Machine-learning estimates, not calculations

- Im-3m V(100) on I41/amd Sn(101): ML-r2SCAN+rVV10 interface separation energy 2.8 J/m^2
- Sb2Te (0001) (P-3m1) deposited on BaTe2 (100) (I4/mcm): ML-r2SCAN+rVV10 (remark: this method failed a lab check: work of separation) interface separation energy 0.4 J/m^2
- I4/m Nb4N5(001) on Fm-3m NaH(100): ML-r2SCAN+rVV10 (remark: this method failed a lab check: work of separation) interface separation energy 1.2 J/m^2
- Ti5Si4 (001) (P41212) deposited on CoPt (001) (P4/mmm): ML-r2SCAN+rVV10 interface separation energy 4.7 J/m^2
- PaIr3 (100) (Pm-3m) deposited on YSF (10-10) (P63/mmc): ML-r2SCAN+rVV10 (remark: this method failed a lab check: work of separation) interface separation energy 1.6 J/m^2
- R-3m SrCN2(01-12) on F-43m ScAuSn(110): ML-r2SCAN+rVV10 interface separation energy 1 J/m^2
- Fm-3m Na2Se(110) on Pm-3m ScF3(110): ML-r2SCAN+rVV10 interface separation energy 0.9 J/m^2
- InTe (100) (Fm-3m) deposited on CaAgP (10-10) (P-62m): ML-r2SCAN+rVV10 (remark: this method failed a lab check: work of separation) interface separation energy 1.2 J/m^2
- Nb2AlC (10-10) (P63/mmc) deposited on SrSe (100) (Fm-3m): ML-r2SCAN+rVV10 (remark: this method failed a lab check: work of separation) interface separation energy 0.7 J/m^2
- ZnSe2 (100) (Pa-3) deposited on AgScO2 (01-12) (R-3m): ML-r2SCAN+rVV10 interface separation energy 0.6 J/m^2
- Y2BiO2 (001) (I4/mmm) deposited on Hf2Te (001) (C2/m): ML-r2SCAN+rVV10 interface separation energy 1.6 J/m^2
- B6P (10-11) (R-3m) deposited on K2Pt (110) (Fm-3m): ML-r2SCAN+rVV10 interface separation energy 2.1 J/m^2